Estimates, from a fitted model

# ML-estimated volume per atom [Å³]; ML-estimated melting point [K]; ML-estimated characteristic Debye temperature [K]; ML-estimated hardness [GPa]
KCdAuS₂ | 25.7 1040 159 1.15
Ga₈Se | 20.3 589 256 2.53
Rb2Zn4As4O15 | 15.84 1195 288 3.42
CO₁₁Pb₅Si₂ | 15.45 1094 241 3.20
LuIr₃B₂ | 13.01 2477 381 17.0
Os₃F₈ | 12.71 840 229 5.1
Cd₂PHO₅ | 11.76 1260 332 3.86
EuNi₀.₅₇Ag₀.₃₈TeF | 20.7 1328 193 2.89
Cd₁₅Hg₅Te₈S₁₂ | 28.3 1256 170 0.87
LaHSeO | 18.41 1162 236 2.89
CdSeClO₃F₃ | 16.58 517 194 1.26
Al10P7 | 19.70 1563 495 6.0
Tb₆In₃S₁₀F | 23.8 1522 240 2.51
CsH₅Ir₅ | 12.71 1100 232 5.4
P2₁2₁2₁ Ge₆Br₂N₄O₅ | 16.39 1272 349 6.7
Pnma HfSi₂Au | 16.47 1642 324 5.9
Ce₂S₄Br₂O₁₁ | 16.50 904 277 3.49
Cs₃PrI₆ | 51.4 950 97.0 0.498
BaLa₂CoO₅ | 15.27 2049 336 6.0
CuNiSe2O6 | 12.28 1011 373 4.95
Li₂AlF₆ | 10.43 746 460 2.97
NbI₂Br₁.₉F₀.₁ | 33.0 698 128 1.28
Zr₆As₅ | 19.19 2284 352 7.2
LaNiSeO | 17.55 1705 265 3.96
Hg3SClO4 | 17.43 835 171 1.36
BeCu₂PS₄F₃ | 16.74 838 297 3.15
K₂Al₃Ag₅B₁₀O₂₃ | 11.59 1202 422 7.0
HfNF | 12.24 2222 416 12.0
Nb3AlO2 | 13.38 1950 438 7.3
CsReH₄O₂ | 14.15 664 186 1.89
CsY3SiS7 | 23.5 1647 281 4.05
Sr₃BrF₅ | 17.61 1469 320 1.30